monoclinic Al3C2O (C2/m) by ML-r2SCAN => estimated band gap 0.50 eV
monoclinic As2Se3 (010) on a monoclinic Ta2O5 (100) substrate by ML-r2SCAN+rVV10 (remark: this method failed a lab check) => work of separation 0.35 J/m²
amorphous SiO2/HfO2 with an oxide layer of Pm, at 3.6×10¹⁴ cations/cm² by ML-r2SCAN (remark: a learned potential made the glass; this method failed a lab check; the HfO2 is largely crystalline) => threshold shift -0.546 V
rhombohedral KIO3 (potassium iodate) (R3m) by ML-r2SCAN => static dielectric constant 8.4
monoclinic Ga2Se3 (010) on a tetragonal SnO2 (100) substrate, coincidence cell 4 by ML-r2SCAN+rVV10 (remark: this method failed a lab check) => work of separation 0.63 J/m²
F-43m ZnTe(110) on Pn-3m Cu2O(111) by ML-r2SCAN+rVV10 with HSE06 band edges => valence offset (film less substrate) 0.17 eV
La2Ni3 deposited on AlGaN2 (10-10) by ML-r2SCAN => interface energy 0.08 J/m²
monoclinic InGa2AlO6 (C2/c), (110) surface plane by ML-r2SCAN => ionization energy 7.13 eV